Task: estimate the ML-HSE06 hybrid DFT result for Li3Tb3Te2O12 in Ia-3d (remark: 4f levels left out).
Answer: predicted bandgap energy 5.27 eV

Task: estimate the ML-HSE06 hybrid DFT result for SrSn2F11 in Cmmm.
Answer: predicted bandgap energy 4.01 eV